{"formula": "Cu3Au(111)/Li2SiO3(100)", "xc": "ML-r²SCAN+rVV10", "remark": "this method failed a lab check", "ideal work of separation (W_sep) [J m-2]": 0.51}
{"formula": "Fe(110) on LaInO3(010) (orthorhombic perovskite structure)", "xc": "ML-r²SCAN+rVV10", "remark": "this method failed a lab check", "ideal work of separation (W_sep) [J m-2]": 2.78}
{"formula": "Cu(111) on Ti-ended Ti2SC(0001) (211 MAX structure)", "xc": "ML-r²SCAN+rVV10", "remark": "this method failed a lab check", "ideal work of separation (W_sep) [J m-2]": 4.08}
{"formula": "Be(0001)/α-cristobalite-structured SiO2(101)", "xc": "ML-r²SCAN+rVV10", "remark": "this method failed a lab check", "ideal work of separation (W_sep) [J m-2]": 0.19}